Crystal  Space group  Functional  Result
triclinic C22H26O4  P-1  ML-r²SCAN+rVV10  hole effective mass 8 m0
Li2CdSiO4  Pmn21  an ML model of a calculation of effective masses (r²SCAN on HSE06's structure, without spin-orbit coupling)  avg. m_h* 3 m0
Mo(AsO4)2  P-3m1  ML-r²SCAN+rVV10  hole effective mass 5 m0
tetragonal Zr3BeLa2O10  I-4m2  ML-r²SCAN+U  hole effective mass 3.2 m0
triclinic CaSi3SnP8  P1  ML-r²SCAN+rVV10  hole effective mass 0.9 m0
CrFeReClO4  P21/c  ML-HSE06  hole effective mass 5 m0
monoclinic C10H13N5O4  P21  ML-r²SCAN+rVV10  hole effective mass 10 m0
monoclinic PbMg2CdCl8  P2/m  ML-r²SCAN+U+rVV10  hole effective mass 1.5 m0
tetragonal Ag2NaPO4  I-42m  ML-r2SCAN  hole effective mass 1.5 m0
tetragonal Zn4SeO3  I-42m  an ML model of a calculation of effective masses (r²SCAN on HSE06's structure, without spin-orbit coupling)  avg. m_h* 1.3 m0
Na3USn2Te6  C2/m  ML-r²SCAN+rVV10  hole effective mass 0.7 m0
trigonal Mg2SF2  P-3m1  ML-r²SCAN+rVV10  hole effective mass 1.6 m0